| crystal | space group | system | theory | remark | result |
|---|---|---|---|---|---|
| Sr2Si4In3Ga | P-4m2, no. 115 | - | ML-r2SCAN | - | predicted band gap E_g 0.00 eV |
| a-PYAlON (24.5 at.% P, 6.5 at.% Y, 1.6 at.% Al, 55.2 at.% O and 12.1 at.% N) | - | - | ML-r2SCAN+rVV10 | a learned potential made the glass | density 3.15 g cm⁻³ |
| TaFe2 | Pnma | (011) surface | ML-r2SCAN | - | WF 4.18 eV |
| Pd3Ni | I4/mmm, no. 139 | neutral Pd vacancy (V_Pd), Pd-rich growth conditions | ML-r2SCAN | - | formation energy E_f 1.19 eV |
| MgAl5Ga4Cu2 | C2/m | - | ML-r2SCAN | - | E_f -0.01 eV/atom |
| tetragonal MoSi2(001) on top of tetragonal Pb2ZrTiO6(100) [perovskite (110)] | - | - | ML-r2SCAN+rVV10 | this method failed a lab check | ideal work of separation 2.12 J m-2 |
| NiPt2 | P21/c | (012) surface | ML-r2SCAN | - | WF 5.27 eV |
| P impurity in Ni at T = 850 K | - | - | ML-r2SCAN | - | Gibbs free energy of grain boundary segregation -1.01 eV |
| SrP3 | C2/m, no. 12 | Si atom occupying a P lattice site (Si_P) | ML-r2SCAN with HSE06 band edges | further charges may be stable | acceptor ionization energy (-/0) 0.06 eV |
| Yb21Zn14In6Ni | P-43m, no. 215 | - | ML-r2SCAN | - | modulus of elasticity in shear 29.8 GPa |
| Cs8SnSb4 | Fd-3m | Cs vacancy | ML-r2SCAN with HSE06 band edges | further charges may be stable | acceptor ionization energy (-/0) 0.35 eV |
| Cs2KHo3Cd3Te9 | Cmcm, no. 63 | - | ML-r2SCAN+rVV10 | without LO-TO splitting | highest-frequency Γ mode without LO–TO splitting 175 cm-1 |
| La4Al2Te12Pb3 | I-42d, no. 122 | Pb_i diffusion, path: the easiest | ML-r2SCAN on a learned potential's paths | - | migration barrier E_m 0.49 eV |
| KNiCo2F8 | Cmmm, no. 65 | - | ML-HSE06 | - | predicted band gap E_g 0.06 eV |
| CaLa3LuSi3O13 | P6_3, no. 173 | - | ML-r2SCAN | - | modulus of elasticity in shear 58 GPa |
| Ce4Tm11Te22 | C2/m, no. 12 | - | ML-HSE06 | 4f levels left out | predicted band gap E_g 0.00 eV |
| Pnnm PtO2(010) on P63/mmc InGaO3(11-20) | - | - | ML-r2SCAN+rVV10 with HSE06 band edges | - | ΔE_v (PtO2 relative to InGaO3) 1.03 eV |
| a-Ge-S-Te-Ga (23 at.% S, 19 at.% Te and 17 at.% Ga, balance Ge) | - | - | ML-r2SCAN | a learned potential made the glass | static k value 20.2 |
| Ti2Cr2In3Cu3S16 | P1, no. 1 | - | ML-r2SCAN and r2SCAN+rVV10 | - | ε_∞ 12.0 |
| C3H10FNO9P3 | P-1, no. 2 | - | ML-r2SCAN+rVV10 | - | bulk modulus 23.3 GPa |
| RbTaS2 | P6_3/mmc, no. 194 | - | ML-r2SCAN+rVV10 | - | average electron effective mass 0.57 m_0 |
| Rb3Ta7Ag7W2N19 | C2, no. 5 | - | ML-r2SCAN | - | E_f -0.57 eV/atom |
| CdInPSe | R3m, no. 160 | F atom occupying a Se lattice site (F_Se) | ML-HSE06 | further charges may be stable | transition level ε(0/+) measured from the VBM 1.33 eV |
| CaHgMo2O8 | P21/c | - | ML-r2SCAN | - | high-frequency dielectric constant ε_∞ (r2SCAN) 4.05 |
| CsCdAlTe3(001) surface | C2/c, no. 15 | - | ML-r2SCAN | - | E_surf 0.17 J m-2 |
| MgZnBe2Te4 | I-4, no. 82 | - | ML-r2SCAN | - | modulus of elasticity in shear 26.8 GPa |
| amorphous Si0.9Y0.1O1.95 on SiGe3 | - | - | ML-r2SCAN with hybrid band edges | a learned potential made the glass; this method failed a lab check | electron tunneling barrier 3.78 eV |
| amorphous Zr92Ni8 oxide | - | - | ML-r2SCAN+rVV10 | a learned potential made the glass | density 5.55 g cm⁻³ |
| 2L-Ta2Se3 | - | - | ML-r2SCAN+rVV10 | this method failed a lab check | W_sep 0.356 J m-2 |
| LaY3Ta2Mo6P8 | P21/m | (102) surface | ML-r2SCAN+rVV10 | - | E_surf 1.92 J m-2 |
| L-Mg2NF | - | Cu atom occupying a Mg lattice site (Cu_Mg) | ML-HSE06 | further charges may be stable | acceptor ionization energy (-/0) 1.97 eV |
| Au(001) on MgCO3(10−14) | - | - | ML-r2SCAN+rVV10 with HSE06 band edges | - | Schottky barrier height for electrons 3.32 eV |